Li₄ZrBeS₃O₁₄ (P2₁/m); ML-r2SCAN; m_h*: 8.2 m₀
Rb₂Na₂SiTe₄ (P1̄); ML-r2SCAN; m_h*: 1.59 m₀
C₁₄H₁₂BrNO (P1̄); ML-r2SCAN+rVV10; m_h*: 8.2 m₀
Rb₃HSe₂O₈ (C2/c); ML-r2SCAN; m_h*: 17.3 m₀
FrRaSiPN4 (Cmc21); ML-r2SCAN; m_h*: 1.57 m₀
francium vanadium molybdenum oxide FrVMo₂O₈ (P3̄m1); ML-r2SCAN+U; m_h*: 7.2 m₀
C₇H₁₅F₆N₂O₂P (P2₁); ML-r2SCAN+rVV10; m_h*: 15.5 m₀
K₄Na₄Ti₂VBr₁₈ (P2₁/c); ML-r2SCAN+U+rVV10; m_h*: 15.9 m₀